Rough figures, taken from calculations and perturbed at random

crystal & system & theory & pair binding energy (energy released on pairing) for $\mathrm{La_{Hf}}$ (q = -1) + $\mathrm{Li_{i}}$ (q = +1) ⇌ ($\mathrm{La_{Hf}}$–$\mathrm{Li_{i}}$) (q = 0) [eV] \\
\hline
baddeleyite-type HfO$_2$ & Li–La defect pair ($\mathrm{Li_{i}}$–$\mathrm{La_{Hf}}$) & approximate DFT-HSE06 & 0.21 \\